These calculated values have been blurred a little, so none is exact

Calculations on a La_Hf substitution in monoclinic HfO2 with approximate HSE06 (remark: the host may rearrange around La_Hf(+1); the host may rearrange around La_Hf(+2)) yield a +2/+1 charge-state transition energy above the VBM of -0.58 eV.